Surrogate-model predictions

Formula  Symmetry  Case  Theory  Remark  Result
monoclinic ZrO2  -  Ta at a site normally held by Zr and substitutional Zn on the Zr site on neighbouring sites  ML-estimated HSE06  -  binding energy of the complex formed via Ta_Zr(0) + Zn_Zr(-2) → Ta_Zr–Zn_Zr(-2) 0.16 eV
β-Ga2O3  C2/m  Fe_Ga-Na_Ga complex  surrogate HSE06  shallow levels aren't counted  location of ε(+2/+1) above the valence band edge 0.25 eV
4H-SiC  -  Cd occupying one C site immediately neighbouring the P_Si substitutional defect  ML-estimated HSE06  -  reaction energy gain for Cd_C(0) + P_Si(+1) → Cd_C–P_Si(+1) 1.09 eV
α-quartz SiO2  -  vacancy on the O sublattice adjacent to the Fe interstitial  surrogate HSE06  shallow levels aren't counted  ε(+3/+2) − E_V 0.79 eV